YMg3As3 in R-3, arsenic self-interstitial by ML-HSE (remark: further charges may be stable) => (+/0) defect level above the top of the valence band 0.65 eV
Al3Te5 in P21 by ML-r²SCAN => clamped-ion permittivity ε∞ computed with the r2SCAN functional 7.32
bilayer ZnMoTeO6 by ML-r2SCAN+rVV10 (remark: this method failed a lab check) => interfacial work of separation 0.541 J/m2
Nb3Au(100)/Mo(110) by ML-r2SCAN+rVV10 (remark: this method failed a lab check) => separation work 4.84 J/m2
NaLa(CO3)2 in Pmc21, (110) surface by ML-r2SCAN+rVV10 => surface formation energy 0.80 J/m2
Zr4Se3Au in Cmmm, (201) surface by ML-r²SCAN => work function 3.47 eV
Ag2SnTeS2 in Imm2, substitutional nitrogen on the sulfur site by ML-HSE (remark: further charges may be stable) => (0/−) defect level above the top of the valence band 0.43 eV
Cd3Bi electrode on a-SiO2 by ML-r²SCAN (remark: a learned potential made the glass; this method failed a lab check) => effective gate work function φm,eff 3.95 eV
K2Ca3ThF12 in C2/c by ML-r²SCAN => shear modulus 29.9 GPa
PbTe(100) with an Ag2GeS3(100) overlayer by ML-r2SCAN+rVV10 with HSE06 band edges => VBO (film relative to the substrate) -1.06 eV
magnesium selenate (MgSeO4) in Pnma, hydrogen at an interstitial site by ML-r2SCAN with HSE06 band edges (remark: further charges may be stable) => (0/−) defect level above the top of the valence band 3.46 eV
Hg2HfO4 in C2/m by ML-r²SCAN => average linear thermal expansion coefficient at 300 K 7.8 ppm/°C
LaPtAlGa2 in P4/nmm by ML-r²SCAN => Drude plasma energy ħΩ_p 4.68 eV
barium oxide (BaO) in Fm-3m, substitutional potassium on the barium site, under the most favorable growth conditions for the defect by ML-r2SCAN with HSE06 band edges (remark: further charges may be stable) => defect formation energy E^f for a mid-gap Fermi level -0.71 eV
YScMg (111) surface in Cmcm by ML-r²SCAN => surface formation energy 1.11 J/m2
Al(110)/GaAs(111)B, lattice match 2 by ML-r2SCAN+rVV10 (remark: this method failed a lab check) => separation work 1.52 J/m2
V(110) bonded to YTaO4(−111) by ML-r2SCAN+rVV10 with HSE06 band edges => Schottky barrier Φn 1.37 eV
La3Ti18Al10Zn2Co3 in R3m by ML-r²SCAN => Drude plasma energy ħΩ_p 1.37 eV
MgV2O6·2H2O in C2/m by ML-r2SCAN+rVV10 => me* 6.0 mₑ
C9H6EuN3O7 in P-1 by ML-r2SCAN+rVV10 => shear modulus 12.5 GPa
Li2HfSe3 in C2/m, (10-1) surface by ML-r2SCAN+rVV10 => ionization potential 5.64 eV
amorphous Sn76Ti13W11 oxide by ML-r2SCAN+rVV10 (remark: a learned potential made the glass) => Young's modulus 115 GPa
Be2Ge2AsP3 in C2, substitutional magnesium on the beryllium site by ML-DD-RSH-CAM (remark: further charges may be stable) => (0/−) defect level above the top of the valence band 1.93 eV
SmScGe in I4/mmm by ML-r²SCAN (remark: 4f levels left out) => predicted E_gap 0.00 eV